# A fitted model's guesses (not calculations)

Within ML-r2SCAN+rVV10 with HSE06 band edges, a Ta self-interstitial in sulvanite-type Cu3TaTe4 (remark: further charges may be stable) is found to have an Ec − ε(+/0) of 0.66 eV. A substitutional Tm impurity at the Ba site in trigonal barium magnesium arsenide (BaMg2As2) (P-3m1) was studied in ML-r2SCAN+rVV10 with HSE06 band edges (remark: further charges may be stable; 4f levels left out), where its Ec − ε(+/0) equals 0.02 eV. Interstitial Sn in Gd2SnO5 (Cmcm) was studied in ML-r2SCAN with HSE06 band edges (remark: further charges may be stable), where its Ec − ε(+/0) equals 0.87 eV. Sb on the In site in cubic indium antimonide (InSb) (F-43m) was studied in ML-DD-RSH-CAM (remark: further charges may be stable), where its Ec − ε(+/0) equals 0.00 eV. A substitutional Cl impurity at the O site in rhombohedral Ca6DyIn8SbO22 (R-3) was studied in ML-r2SCAN with HSE06 band edges (remark: further charges may be stable; 4f levels left out), where its Ec − ε(+/0) equals 0.07 eV. Within ML-DD-RSH-CAM, a substitutional Nb impurity at the Hf site in tetragonal Hf3GeO8 (I-42m) (remark: further charges may be stable) is found to have an Ec − ε(+/0) of 3.16 eV. Within ML-HSE06, an O-site vacancy in monoclinic strontium iron zinc oxide (Sr9Fe2Zn4O14) (C2/m) (remark: further charges may be stable) is found to have an Ec − ε(+/0) of 1.29 eV. A substitutional Nb impurity at the Hf site in cubic lanthanum hafnium oxide (La2Hf2O7) (Fd-3m) was studied in ML-HSE06 (remark: further charges may be stable), where its Ec − ε(+/0) equals 1.87 eV.